Machine-learning estimates, not calculations

ML-HSE06 gives C on Hf's site next to interstitial Ni in HfO2 in Pca21 (remark: shallow levels aren't counted) a (4+/5+) charge transition level above the VBM of 0.49 eV.